- amorphous Si69Al31 oxynitride with 58% N: ML-r²SCAN with HSE06's shift (remark: a learned potential made the glass; this method failed a lab check) estimated Tauc gap 5.02 eV
- amorphous Ge16Si22Se62: ML-r²SCAN+rVV10 (remark: a learned potential made the glass) dens. 3.71 g/cm³
- AlGaAs₂ (001) with an Y₅Si₃ overlayer: ML-r²SCAN with HSE06 band edges (remark: this method failed a lab check) ΦBn 0.53 eV
- NaCeO₃ (space group R3̄c, No. 167): ML-DFT-r2SCAN heat of formation -2.64 eV per atom
- Cs₅As₂Cl₂ (space group Cmce, No. 64), (111)-oriented surface: ML-r²SCAN+rVV10 surface energy per unit area 0.23 J/m2
- Au (space group Fm-3m), dilute P solute: ML-DFT-r2SCAN solution energy E_sol (elemental solute reference) 1.44 eV
- Mo (110)–fluorite-type CeO₂ (111) interface: ML-r²SCAN+rVV10 with HSE06 band edges ΦBn 0.69 eV
- Al₀.₈₇₅Ga₀.₁₂₅N/Mg₀.₁₂₅Cd₀.₁₂₅Zn₀.₇₅O heterojunction, coherently strained to (0001)-oriented GaN: ML-HSE06+SOC (remark: this method failed a lab check) valence band discontinuity ΔEv (positive if higher in the first layer) -0.51 eV